Machine-learning estimates for known or invented materials (not first-principles results):

InNb3O9 in P21/m was studied in ML-DFT-HSE06, where its ε∞ equals 4.84. Within ML-DFT-HSE06, Cr2MgSeS3 in Cm is found to have an ε∞ of 7.46.